Machine-learning estimates for known or invented materials.

[ML-r2SCAN+rVV10 with HSE06 band edges] Fd-3m PrPt2(110) on R3c LiTaO3(11-20) (remark: this method failed a lab check; 4f levels left out): φBn = 1.06 eV